# Predictions of a model fitted to DFT for possibly hypothetical materials (not calculations)

Formula; Space group; Functional; Result
tetragonal Rb4Sr3Mg3H8F8; I-4m2; ML-r²SCAN+rVV10; CBM effective mass 1.0 mₑ
orthorhombic Cu2TiO3; Pmmn; ML-r²SCAN+U; ε_s 18